Values estimated by a neural network for possibly hypothetical materials

crystal, symmetry, theory, rigidity modulus [GPa]
Be₂SbI, Pna2₁, ML-DFT (r2SCAN), 27
NbHfTe₄, C2/m, ML-DFT (r2SCAN), 18
TlPt₂Zr, Fm3̄m, ML-DFT (r2SCAN), 22
Ag2Co7Te2, Immm, ML-DFT (r2SCAN), 29